Predictions of a model fitted to DFT for materials that may not exist

- Hf3CuTeIrS8 [Ima2]: ML-DFT (r2SCAN) mass density 6.4 g/cm^3
- Be12In3Ga5P6O39(101) [Pnma]: ML-DFT (r2SCAN) filled surface-state position with respect to the VB maximum 0.7 eV